# A fitted model's guesses for known or invented materials (not calculations)

BaCaAlTaO6 (space group F-43m), (110) surface / ML-r²SCAN / surface energy: 1.39 J m-2
Fe5O21Sr9W (space group Pca21, no. 29) / ML-HSE06 / estimated band gap: 0.06 eV
Sc5Si3 on ZnS(001) / ML-r²SCAN / interface energy: -0.89 J m-2
lead(II) molybdate (PbMoO4) (space group I41/amd, no. 141), V_Pb[0] center, in the lead-rich limit / ML-r²SCAN / ΔE_f: 5.97 eV
Ba2LuUN6 (space group Fm-3m) / ML-HSE06 / estimated band gap: 1.62 eV
ordered BeSe0.5S0.5 (space group I-42d, no. 122), V_Be center, in the growth environment that most promotes this defect / ML-r2SCAN+rVV10 with HSE06 band edges (remark: further charges may be stable) / formation energy ΔE_f with the Fermi level at the center of the bandgap: 1.47 eV
Ag7Au4CuGe4S8 (space group P1, no. 1) / ML-DD-r2SCANH with spin-orbit coupling / estimated band gap: 1.35 eV
Sn4W5 (space group Im-3m, no. 229) / ML-r²SCAN / bulk modulus B_0: 147 GPa